ML-r2SCAN+rVV10 with HSE06 band edges gives Fm-3m Co2MnGe(110) on P-3m1 SrMg2As2(10-11) (remark: this method failed a lab check) an n-type SBH of 0.67 eV.
ML-r2SCAN+rVV10 with HSE06 band edges gives a NaCl-type HoAs(100)/trigonal MgCl2(0001) Schottky contact (remark: this method failed a lab check; 4f levels left out) an n-type SBH of 1.71 eV.
ML-r2SCAN+rVV10 with HSE06 band edges predicts that Pm-3n Nb3Ge(100) on Fm-3m NaI(100) (remark: this method failed a lab check) has an n-type SBH of 1.26 eV.
ML-r2SCAN+rVV10 with HSE06 band edges predicts that C2 Ni5Ge3(001) on I4/mmm KAgO(110), fit 2 (remark: this method failed a lab check) has an n-type SBH of 0.65 eV.
ML-r2SCAN+rVV10 with HSE06 band edges predicts that a hexagonal Pm(0001)/tetragonal GeO2(100) Schottky contact (remark: this method failed a lab check; 4f levels left out) has an n-type SBH of -0.26 eV.
ML-r2SCAN+rVV10 with HSE06 band edges gives a hexagonal Pt2B(10-10)/rhombohedral CuRhO2(01-12) Schottky contact (remark: this method failed a lab check) an n-type SBH of 1.34 eV.
ML-r2SCAN+rVV10 with HSE06 band edges predicts that an orthorhombic YGe(010)/anosovite-type Ta3N5(001) Schottky contact (remark: this method failed a lab check) has an n-type SBH of 0.12 eV.
ML-r2SCAN+rVV10 with HSE06 band edges gives a body-centered cubic Nb(110)/h-YInO3(10-10) Schottky contact (remark: this method failed a lab check) an n-type SBH of 0.14 eV.
ML-r2SCAN+rVV10 with HSE06 band edges predicts that a cubic ZrMo2(111)/cubic MgAl2O4(111) Schottky contact (remark: this method failed a lab check) has an n-type SBH of 2.32 eV.
ML-r2SCAN+rVV10 with HSE06 band edges predicts that a L12 ScRh3(100)/hexagonal SrCuAs(11-20) Schottky contact (remark: this method failed a lab check) has an n-type SBH of 0.46 eV.
ML-r2SCAN+rVV10 with HSE06 band edges predicts that a B2 TbZn(110)/pyroxene-type BiGaO3(001) Schottky contact (remark: this method failed a lab check; 4f levels left out) has an n-type SBH of 0.37 eV.
ML-r2SCAN+rVV10 with HSE06 band edges predicts that a cubic LaPt2(100)/cubic HfO2(111) Schottky contact (remark: this method failed a lab check) has an n-type SBH of 1.57 eV.
ML-r2SCAN+rVV10 with HSE06 band edges gives Pnma PtSi(101) on F-43m ZnS(110) (remark: this method failed a lab check) an n-type SBH of 1.67 eV.
ML-r2SCAN+rVV10 with HSE06 band edges gives a cubic Ca(110)/trigonal SrMg2Sb2(10-11) Schottky contact (remark: this method failed a lab check) an n-type SBH of 0.13 eV.
ML-r2SCAN+rVV10 with HSE06 band edges gives Pm-3m HfRu(110) on F-43m CdS(110) (remark: this method failed a lab check) an n-type SBH of -0.24 eV.
ML-r2SCAN+rVV10 with HSE06 band edges predicts that a cubic NbN(100)/orthorhombic InOF(011) Schottky contact (remark: this method failed a lab check) has an n-type SBH of -0.35 eV.
ML-r2SCAN+rVV10 with HSE06 band edges gives a face-centered cubic Pt(100)/cubic La2Hf2O7(110) Schottky contact (remark: this method failed a lab check) an n-type SBH of 3.07 eV.
ML-r2SCAN+rVV10 with HSE06 band edges predicts that a D8m V5Si3(100)/sulvanite-type Cu3VSe4(100) Schottky contact, lattice match 2 (remark: this method failed a lab check) has an n-type SBH of 0.67 eV.
ML-r2SCAN+rVV10 with HSE06 band edges predicts that a body-centered cubic Nb(100)/tetragonal BaMoO4(101) Schottky contact, lattice match 2 (remark: this method failed a lab check) has an n-type SBH of 0.49 eV.
ML-r2SCAN+rVV10 with HSE06 band edges gives a cubic CoSi(110)/monoclinic NdNbO4(110) Schottky contact (remark: this method failed a lab check; 4f levels left out) an n-type SBH of 1.88 eV.
ML-r2SCAN+rVV10 with HSE06 band edges predicts that a cubic ScAs(100)/cubic CaSe(100) Schottky contact (remark: this method failed a lab check) has an n-type SBH of 1.47 eV.
ML-r2SCAN+rVV10 with HSE06 band edges predicts that P4/nmm Ta2Se(001) on P-4m2 InGaP2(100) [zincblende (110)] (remark: this method failed a lab check) has an n-type SBH of 0.53 eV.
ML-r2SCAN+rVV10 with HSE06 band edges predicts that a tetragonal WSi2(101)/monoclinic As2Te3(001) Schottky contact (remark: this method failed a lab check) has an n-type SBH of 0.16 eV.
ML-r2SCAN+rVV10 with HSE06 band edges gives an orthorhombic ZrPtGe(101)/orthorhombic Bi2S3(100) Schottky contact (remark: this method failed a lab check) an n-type SBH of -0.07 eV.